README: all listed values are machine-learned estimates of what the stated method would give and should not be cited as calculations or measurements. Some random noise has been added.

We report the ML-predicted HSE binding energy (positive if they attract) (between neutral defects) for the (v(Ti) + Cr(i)) complex in rutile TiO2 as 8.50 eV.
According to ML-predicted HSE, the association energy for neutral defects (energy released on pairing) for interstitial Pd next to interstitial Ti in diamond-cubic Ge (Fd-3m) equals 1.2 eV.
The ML-predicted r²SCAN+rVV10 work of adhesion (energy per area to part the interface into relaxed surfaces, leaving the impurity where the energy is lower) for Ni(001) in contact with rock salt-structured SrO(001) across an interface containing 5.7 atoms/nm² of chlorine (remark: this method failed a lab check: a work of adhesion's change between two substrates) is 0.5 J m⁻².
The value we adopt for the ML-predicted HSE binding energy (positive if they attract) (between neutral defects) of the nickel interstitial neighboring the zirconium interstitial in elemental silicon-I is 0.9 eV.
Going by ML-predicted HSE, the interstitial-to-cluster binding energy for an extra hafnium atom between lattice sites held at a monovacancy with four Te substituted in its first shell in diamond cubic silicon (Fd-3m, cubic) (remark: all defects neutral) should be 0.63 eV.
For the work of separation for the W(110)-on-TaN(001) (rock salt type) interface carrying 0.57 ML of boron (remark: this method has passed no lab check, and failed one on pairs that react), the ML-predicted r²SCAN+rVV10 value is 3.8 J m⁻².
As for a Zr_Ge-Al_i pair in zinc-blende GeSi (modeled as an ordered alloy), the association energy (> 0 is attractive) for neutral defects with ML-predicted HSE comes out at 3.5 eV.
Note on a film of Re(0001) on rock salt-structured TiC(110) with 10.6 hydrogen atoms per square nanometre at the interface (remark: not checked against measurements): relaxed work of separation with ML-predicted r²SCAN is 3.3 J m⁻².
The value we adopt for the ML-predicted HSE E_bind for neutral pair from neutral constituents (positive means attraction) of Be on Si's site next to Cu on Si's site in diamond cubic Si (Fd-3m) is 1.2 eV.
At the ML-predicted HSE level, the binding energy (positive if they attract) (between neutral defects) for vanadium in an interstitial position neighboring fluorine-site sulfur in calcium fluoride (#225) is 6.2 eV.
The ML-predicted HSE value of the complex binding energy (energy released on pairing) for neutral defects for the complex formed by a vacancy on the O sublattice and Zr at the Be position in wurtzite beryllia is -0.3 eV.
If you need the dopant segregation energy for the Pd_i defect in the interfacial region of Au/SiGe(001) (remark: an idealized interface), ML-predicted r²SCAN gives -1.6 eV.
According to ML-predicted HSE, the stepwise interstitial binding energy for an interstitial zirconium atom attached to a complex of one vacancy and two Bi on adjoining lattice sites in diamond cubic silicon (remark: all defects neutral) equals 2.3 eV.
